Surrogate-model predictions

crystal	system	method	remark	E(0/-1) − E_VBM [eV]
sapphire (Al2O3)	complex of substitutional In on the Al sublattice and a N interstitial	estimated HSE06	shallow levels aren't counted	3.63